{"compound": "Fe3Ni8 (31-2) surface", "space_group": "C2/m, No. 12", "method": "an ML model of the study of adsorption in HSE06+D4 (starting from r²SCAN+rVV10's structures)", "S adsorption energy (HSE06+D4) [eV]": -2.10}
{"compound": "V5Cr6Al", "space_group": "Immm, No. 71", "method": "ML-r²SCAN", "E_f [eV atom⁻¹]": -0.03}
{"compound": "Zr4PtGa", "space_group": "P4/mmm, No. 123", "method": "ML-r²SCAN", "E_f [eV atom⁻¹]": -0.60}
{"compound": "ScMgCuAu", "space_group": "F-43m, No. 216", "method": "ML-r²SCAN", "ρ(300 K) [μΩ cm]": 14.3}
{"compound": "Zr12Ag5Sn5Au2 (10-1) surface", "space_group": "Pm, No. 6", "method": "ML-r²SCAN", "surface energy [J/m²]": 1.44}
{"compound": "CaPr2Te4", "space_group": "I-42d", "system": "(110) surface", "method": "ML-r²SCAN", "surface energy [J/m²]": 0.51}
{"compound": "amorphous Co27B43Ta22Ni8", "method": "ML-r²SCAN", "remark": "a learned potential made the glass", "material density [g cm⁻³]": 10.78}
{"compound": "LiBaN", "space_group": "R3m, No. 160", "method": "ML-r²SCAN+rVV10", "predicted Eg [eV]": 0.71}
{"compound": "Ba2TaP3", "space_group": "C2/c, No. 15", "method": "ML-HSE06", "ε_inf": 8.9}
{"compound": "TaSe2–single-layer SnSe interface", "method": "ML-r²SCAN+rVV10 with HSE06 band edges", "remark": "this method failed a lab check", "n-SBH [eV]": 1.57}
{"compound": "interface between SnY and HfSiO4", "method": "ML-r²SCAN", "remark": "a learned potential made the glass", "rigid work of separation [J/m²]": 1.76}
{"compound": "amorphous 57.6In2O3–40HfO2–2.4Nb2O5 (mol%)", "method": "ML-r²SCAN", "remark": "a learned potential made the glass", "static relative permittivity εr": 17.6}
{"compound": "SrIrS3", "space_group": "Pnma, No. 62", "system": "neutral vacant Sr site, Sr-rich", "method": "ML-r²SCAN", "E_f [eV]": 5.81}
{"compound": "YC2 contact to H-terminated diamond(110)", "method": "ML-r²SCAN with HSE06 band edges", "remark": "this method failed a lab check", "n-SBH [eV]": 4.25}
{"compound": "YGaTeO6", "space_group": "P21, No. 4", "method": "ML-r²SCAN", "remark": "without LO-TO splitting", "top zone-centre optical mode [1/cm]": 764}
{"compound": "TiN(001) on Al2O3(11−20) (corundum structure)", "method": "ML-r²SCAN+rVV10", "remark": "this method failed a lab check", "interfacial work of separation [J/m²]": 1.14}
{"compound": "BaHf0.75Ge0.25O3–Sr0.5Pb0.5TiO3 heterointerface, coherently strained to (001)-oriented BaHf0.5Ge0.5O3", "method": "an ML model of a dielectric-dependent hybrid + spin-orbit coupling", "remark": "this method failed a lab check", "valence-band offset (first layer minus the second layer) [eV]": -1.23}
{"compound": "a-Ga40Mg25Se35", "method": "an ML model of a learned potential", "mass density ρm [g cm⁻³]": 4.13}
{"compound": "β-(Al0.75In0.25)2O3–β-Al0.5In0.25Ga1.25O3 heterointerface, coherently strained to (010)-oriented β-Al1.25In0.5Ga0.25O3", "method": "an ML model of a dielectric-dependent hybrid + spin-orbit coupling", "remark": "this method failed a lab check", "valence-band offset (first layer minus the second layer) [eV]": -0.36}
{"compound": "a-Si31Ge28Te41", "method": "ML-r²SCAN", "remark": "a learned potential made the glass", "static relative permittivity εr": 17.7}
{"compound": "BaZn11 (110) surface", "space_group": "I41/amd, No. 141", "method": "an ML model of the study of adsorption in HSE06+D4 (starting from r²SCAN+rVV10's structures)", "O adsorption energy (HSE06+D4) [eV]": -0.58}
{"compound": "Sn(100) on a Si2N2O(110) substrate", "method": "ML-r²SCAN+rVV10", "remark": "this method failed a lab check", "interfacial work of separation [J/m²]": 1.05}
{"compound": "La9Ta3Tl4O23", "space_group": "C2221", "method": "ML-HSE06", "static dielectric constant": 29.7}
{"compound": "amorphous Si94W6 oxide", "method": "ML-r²SCAN", "remark": "a learned potential made the glass", "static relative permittivity εr": 3.99}
{"compound": "AlGaAs2(100) [P-4m2] [zincblende (110)] with a TiW(100) [Fd-3m] [bcc (100)] overlayer, coincidence cell 3", "method": "ML-r²SCAN+rVV10 with HSE06 band edges", "remark": "this method failed a lab check", "n-SBH [eV]": 0.89}
{"compound": "PtPSn (110) surface", "space_group": "P4/mbm, No. 127", "method": "ML-RPBE", "E_ads of CH3 (RPBE) [eV]": 0.53}
{"compound": "Sn", "space_group": "Fd-3m, No. 227", "system": "isolated Ga solute atom", "method": "ML-r²SCAN", "heat of solution with respect to the pure elemental solute [eV]": 0.20}
{"compound": "amorphous 46In2O3–40.9MgO–13.1SiO2 (mol%)", "method": "ML-r²SCAN+rVV10", "remark": "a learned potential made the glass", "Young's modulus [GPa]": 109}
{"compound": "BaSb2O2F8", "space_group": "P-1", "method": "ML-r²SCAN+rVV10", "hole eff. mass [m0]": 12.9}
{"compound": "MnAlICl4", "space_group": "C2/m, No. 12", "method": "ML-r²SCAN+U+rVV10", "hole eff. mass [m0]": 4.0}
{"compound": "BaLa2Si28N40", "space_group": "P1, No. 1", "method": "ML-r²SCAN", "bulk modulus [GPa]": 186}
{"compound": "Tb6Sb2S (310) surface", "space_group": "C2/m, No. 12", "method": "ML-RPBE", "adsorption energy of atomic oxygen at the GGA-RPBE level [eV]": -3.50}